Machine-learning estimates (not simulated directly):

* a-Ge0.3As0.13Te0.47Se0.1: ML-r2SCAN meta-GGA (remark: a learned potential made the glass) εs 21.1
* a-Ta0.4Ti0.36W0.24O2.44: ML-r2SCAN meta-GGA (remark: a learned potential made the glass) εs 19.2